copper metavanadate(010) [Pbcn, orthorhombic] was studied in ML-r2SCAN+rVV10, where its specific surface energy equals 0.8 J m-2. AlY2 [P6/mmm] was studied in ML-r2SCAN, where its room-temperature resistivity equals 64 μΩ·cm. The Va_N× defect in N4 Sr1 Ti3 [R-3m, rhombohedral] (N-rich) was studied in ML-PBEsol, where its E_f equals 2.7 eV. As1 Cs7 Te2(100) [P21/m, monoclinic] was studied in ML-r2SCAN+rVV10, where its specific surface energy equals 0.2 J m-2. Within ML-r2SCAN+rVV10 with HSE06 band edges, monolayer ZrS2 on PtTe (remark: this method failed a lab check) is found to have a barrier height Φ_Bn of 0.3 eV. Within ML-r2SCAN+rVV10, a-Nb–Ta–O (20.3 at.% Nb, 8.3 at.% Ta and 71.4 at.% O) (remark: a learned potential made the glass) is found to have a mass density (ρ) of 5.0 g/cm³. Within an ML model of the study of a defect (r2SCAN, against HSE06's band edges, with one trapped carrier's self-interaction removed), the H_i defect in I1 Na2 O6 Y1 [P21/c, monoclinic] (remark: further charges may be stable) is found to have a defect formation energy at mid-gap under the most favorable growth conditions of 0.6 eV. Interstitial vanadium diffusion in vanadium [Im-3m, cubic] (path: the easiest) was studied in ML-r2SCAN on a learned potential's paths, where its activation barrier for hopping equals 0.0 eV.